Compound	Symmetry	System	Theory	Remark	Result
Nb2MgCoO6	P21/c	-	ML-HSE	-	predicted Eg 1.5 eV
Hf6Nb3Si2Sn	Pnma	-	ML-r²SCAN	-	bulk elastic modulus 143 GPa
a-Zn–Si–Sn–O (17.2 at.% Zn, 12.5 at.% Si, 9.4 at.% Sn and 60.9 at.% O)	-	-	ML-r2SCAN+rVV10	a learned potential made the glass	density ρ 4.7 g cm⁻³
Ca3(BS3)As	P63/mmc	-	ML-r²SCAN	-	shear modulus 28 GPa
thallium sulfide Tl2S	P-3m1	(0001) face	ML-r2SCAN+rVV10	-	ionisation energy 3.9 eV
Ag3Sb/ZnO (000-1) Schottky contact	-	-	ML-r2SCAN with HSE06 band edges	this method failed a lab check	φBn 0.8 eV
BaO2In2	P4/mbm	-	ML-r²SCAN	-	free-carrier plasma frequency 2.5 eV
SiPGe3 (2L)	-	-	ML-r2SCAN+rVV10	this method failed a lab check	energy per unit area required to separate the layers 0.33 J/m²
intermetallic Ca3Ni7Pt9	R3m	-	ML-r²SCAN	-	shear modulus 75 GPa
C16H19BrN2O2	P21	Br antisite on the H site (Br_H), at the chemical potential limit most favorable to the defect	ML-r2SCAN with HSE06 band edges	further charges may be stable	formation energy with the Fermi level at midgap 1.9 eV
a-SiC:H (39 at.% Si, 46 at.% C and 15 at.% H, 2.254 g/cm3)	-	-	ML-r2SCAN+rVV10	a learned potential made the glass	elastic modulus 179 GPa
nickel hafnium telluride Ni2HfTe2	Pnma	-	ML-r2SCAN+rVV10	-	free-carrier plasma frequency 2.2 eV
Hf2Sb	P42/mnm	(100) surface	ML-r²SCAN	-	surface energy 1.4 J/m²
a-Si–Zr–O (24 at.% Si, 9.3 at.% Zr and 66.7 at.% O)	-	-	ML-r2SCAN with HSE06's shift	a learned potential made the glass; this method failed a lab check	predicted band gap energy by the Tauc method 5.9 eV
a-Ge–Al–Ti–O (24.7 at.% Ge, 8.7 at.% Al, 1.4 at.% Ti and 65.2 at.% O)	-	-	ML-r²SCAN	a learned potential made the glass	energy of formation (E_form) -2.4 eV/atom
tantalum niobium nitride TaNbN2	R-3m	-	ML-GGA-PBEsol	-	electrical resistivity at 300 K 16 uOhm cm